Machine-learning estimates, not calculations

Formula & Case & Theory & Remark & (0/+) CTL above the VBM [eV] \\
\hline
4H-silicon carbide & O dopant on a C site adjacent to a Te dopant on a Si site & estimated HSE06 & shallow levels aren't counted & 2.41 \\